Estimated by a model fitted to DFT

According to surrogate HSE06 hybrid DFT, a complex of a substitutional Ga impurity at the Si site and interstitial N in 4H-SiC has an Eb (Ga_Si¹⁻ + Nᵢ⁰ → (Ga_Si-Nᵢ)¹⁻, energy cost of separating the pair) of 0.07 eV.
At the ML-predicted HSE06 hybrid DFT level, a complex of As on a lattice site and interstitial Co in Ge-I shows an Eb (As_Ge¹⁺ + Coᵢ¹⁺ → (As_Ge-Coᵢ)²⁺, energy cost of separating the pair) of -0.38 eV.